Predictions of a model fitted to DFT for materials that may not exist.

Calculations on non-crystalline (Al2O3)0.333(SiO2)0.48(ZrO2)0.187 with ML-r2SCAN+rVV10 (remark: a learned potential made the glass) yield a modulus of elasticity in tension of 107 GPa.

Calculations on a neutral vacancy on the Fe sublattice (v_Fe) in rhombohedral Sc2VFe3 (R-3m) (Fe-rich conditions) with ML-r2SCAN yield a formation energy of 2.4 eV.